Estimates, from a fitted model

Columns: ML-estimated room-temperature thermal conductivity [W/mK]; ML-estimated enthalpy of formation from the elements [eV/atom]; ML-estimated compression modulus [gigapascals]
LiSc₀.₈₂Lu₀.₁₈F₄, 4.2 -3.95 74
V₁₂W, 22 -0.03 180
CeSb₁₂Zr₄, 4.2 -0.67 80
As₄BiHO₁₂, 2.3 -1.36 70
Cs2ICl, 0.79 -2.05 15
ZnO₀.₂Te₀.₈, 2.5 -0.74 60
Yb2Eu2Lu2Si6O21, 4.3 -3.48 140
Mg₀.₉₇Cu₀.₀₃Ti₂O₅, 5.6 -3.25 170
Bi₂InNa, 15 -0.24 31
Cd₂EuN₂, 6.6 -0.42 100
Mn2MoO5, 2.4 -2.05 100
SnSe₀.₇₇S₀.₂₃, 1.2 -0.47 34
Ni₃Pt₃Sb₄, 20 -0.38 150
ErAlO₃ (erbium aluminate), 6.7 -3.77 210
Co₂F₁₀HYb, 1.9 -2.67 34
Ag₆Se₇Si₂, 0.27 -0.32 41
Ag₃AsCd₄Ge₂Se₁₁, 0.43 -0.39 42
As₂CoNb₂ (P6₃/mmc, No. 194), 7.1 -0.63 170
Ag₀.₇₅Li₀.₂₅GaS₂, 1.0 -0.78 59
TlCo2Cl6, 1.3 -1.02 19
Ir₄O₂₀Te₃Tm₄, 2.4 -2.01 120
Sn₃.₉₆₈Al₀.₀₄P₂.₉₂, 16 -0.12 50
Be₂CaSb₂, 7.3 -0.43 57
CuF₇Sb, 2.4 -2.19 16
MgP, 3.6 -0.68 62
AlAsCuSe₅, 1.5 -0.42 34
ordered KZnAs₀.₂₅P₀.₇₅, 3.4 -0.56 38
Sb0.9SNiAs0.1 (P213), 12 -0.39 100
Zr₀.₉₇Ba₀.₀₃O₂, 5.7 -3.81 170
Gd2Te2.54Se0.46, 1.0 -1.66 51
IInSb₂Se₄, 0.61 -0.36 27
CeN₁.₆C₀.₄Si₂, 6.1 -1.12 140